# Values estimated by a neural network for materials that may not exist (not calculations)

- BaBPO₅ (P3₂21), point defect Be_B: ML-r2SCAN with HSE06 band edges (remark: further charges may be stable) charge-state transition level (0/-) referenced to the VBM 1.8 eV
- a-Ti₀.₈Lu₀.₂O₁.₉ on GaN: ML-r2SCAN with hybrid band edges (remark: a learned potential made the glass; this method failed a lab check) conduction band discontinuity (Ti₀.₈Lu₀.₂O₁.₉ relative to GaN) 0.7 eV
- R-3m RbDyO2(0001) on Fm-3m CaS(100): ML-r2SCAN+rVV10 with HSE06 band edges (remark: 4f levels left out) hole barrier from RbDyO₂ into CaS 2.6 eV
- junction between Al₀.₁₈₇₅Ga₀.₈₁₂₅Sb and In₀.₁₈₇₅Al₀.₈₁₂₅As₀.₂₅Sb₀.₇₅, coherently strained to (001)-oriented AlP₀.₂₅Sb₀.₇₅: ML-HSE06 with spin–orbit coupling (remark: this method failed a lab check) hole barrier from Al₀.₁₈₇₅Ga₀.₈₁₂₅Sb into In₀.₁₈₇₅Al₀.₈₁₂₅As₀.₂₅Sb₀.₇₅ 0.4 eV